These calculated values have been blurred a little, so none is exact.

The approximate DFT-HSE06 prediction for the binding energy (neutral defects, positive if bound) of the S–vacancy complex (SAs–VGa) in GaAs (remark: v_Ga can rearrange into a lower defect) is about 2.00 eV.
Approximate DFT-r2SCAN predicts the metastable ε(+3/+4) − E_v for Hf on Zr's site next to N on O's site in monoclinic ZrO2 (P21/c) to be about 1.0 eV.
Approximate r²SCAN (VASP, relaxed) | Se for Si in the film (site 3, with 4 Ti and 1 Si as neighbours) at a contact of amorphous Ti0.50Si0.50 on Si, sample 10 | ΔE_seg (bulk reference) | -2.52 eV
Applied to the Lu–Zr complex (LuHf–ZrHf) in monoclinic HfO₂, approximate DFT-HSE06 gives the binding energy (Fermi level at the conduction band minimum, positive if bound) as about 0.39 eV.
